Within ML-r2SCAN+rVV10, lanthanum boron magnesium oxynitride glass (La₀.₆₉B₀.₂₇Mg₀.₀₄O₀.₄₂₉N₀.₇) (remark: a learned potential made the glass) is found to have a formation energy of -2.22 eV/atom.